lithium magnesium niobium oxide (Li3Mg2NbO6) (Fddd, orthorhombic) was studied in ML-r2SCAN, where its hole mass equals 2.29 m_e.
Within ML-r2SCAN+rVV10, K5BrF4 (C2/m, monoclinic) is found to have a hole mass of 4.1 m_e.
barium nickel oxide (BaNi3O4) (Imma, orthorhombic) was studied in ML-r2SCAN+U, where its hole mass equals 1.27 m_e.
Cs2Cu2GeO4 (Fddd, orthorhombic) was studied in ML-r2SCAN+U, where its hole mass equals 5.5 m_e.
Within ML-r2SCAN+rVV10, C14H12N2O4S (P21) is found to have a hole mass of 9.5 m_e.
Within ML-r2SCAN, aluminum hydroxide (Al(OH)3) (R-3, rhombohedral) is found to have a hole mass of 5.0 m_e.
CaGe2B28 (P1, triclinic) was studied in ML-r2SCAN, where its hole mass equals 1.26 m_e.
sodium manganese fluoride (NaMnF4) (P4/n, tetragonal) was studied in ML-r2SCAN+U, where its hole mass equals 6.1 m_e.
Within ML-r2SCAN+rVV10, the Na-Cu-Ag-Bi compound Na4CuAgBi2 (C2/m, monoclinic) is found to have a hole mass of 0.43 m_e.
DyO(NO3) (Pcca, orthorhombic) was studied in ML-r2SCAN, where its hole mass equals 2.97 m_e.
Within ML-r2SCAN+rVV10, potassium zirconium sulfide (KZrS4) (P21/c, monoclinic) is found to have a hole mass of 1.80 m_e.
SrLa2O4 (P4/ncc) was studied in ML-r2SCAN+rVV10, averaged at 300 K, where its mean hole mass equals 3.5 mₑ.
sodium cadmium uranium selenide (Na2CdUSe4) (P2/m, monoclinic) was studied in ML-r2SCAN+rVV10, where its hole mass equals 1.61 m_e.
Within ML-r2SCAN, rubidium europium fluoride (Rb2EuF5) (Pnma, orthorhombic) is found to have a hole mass of 37 m_e.
PbOsF6 (R-3) was studied in ML-r2SCAN, where its hole mass equals 12.7 m_e.
cesium rubidium technetium oxide (CsRb3TcO5) (C2/m, monoclinic) was studied in ML-r2SCAN, where its hole mass equals 18.5 m_e.
Within ML-r2SCAN+U, barium radium cerium oxide (Ba2Ra4Ce3O12) (Pbam, orthorhombic) is found to have a hole mass of 3.04 m_e.
Within ML-r2SCAN, As2O2(O2) (Amm2) is found to have a hole mass of 2.20 m_e.
titanium(IV) carbonate (Ti(CO3)2) (P21/c, monoclinic) was studied in ML-r2SCAN, where its hole mass equals 3.4 m_e.
Within ML-r2SCAN, Tl9Zn2NiPb6F27 (P21, monoclinic) is found to have a hole mass of 8.8 m_e.
Within ML-r2SCAN+rVV10, GeSeS3 (C2, monoclinic) is found to have a hole mass of 1.54 m_e.
Within ML-r2SCAN, Li2Sr2Ga(PO4)3 (P21/c) is found to have a hole mass of 11.6 m_e.
MgCo4(As2O7)4 (P1) was studied in ML-r2SCAN+U, where its hole mass equals 16.1 m_e.
K2MgS2 (Ibam) was studied in ML-r2SCAN+rVV10, where its hole mass equals 2.64 m_e.
Sn20H30Ag2N2O12 (P-1, triclinic) was studied in ML-r2SCAN+rVV10, where its hole mass equals 1.97 m_e.
Within ML-r2SCAN, averaged at 300 K, over all directions, Al3SiCN3 (Pmn21, orthorhombic) is found to have a mean hole mass of 1.26 mₑ.
C10H20N4O4S (P-1, triclinic) was studied in ML-r2SCAN+rVV10, where its hole mass equals 11.9 m_e.
zinc gallium titanium nitride (ZnGa2TiN4) (I-42m, tetragonal) was studied in ML-r2SCAN+rVV10, where its hole mass equals 1.20 m_e.
Within ML-r2SCAN+rVV10, potassium cadmium fluoride (KCd2F5) (P1, triclinic) is found to have a hole mass of 3.5 m_e.
Within ML-r2SCAN+rVV10, yttrium scandium selenide (Y3ScSe6) (Pnnm, orthorhombic) is found to have a hole mass of 0.57 m_e.
cadmium tetraiodomercurate (HgCdI4) (P-1, triclinic) was studied in ML-r2SCAN, where its hole mass equals 1.45 m_e.
Within ML-HSE06 with spin-orbit coupling where it matters, averaged at 300 K, Sr2HfSiO6 (Cm) is found to have a mean hole mass in HSE06 of 1.89 mₑ.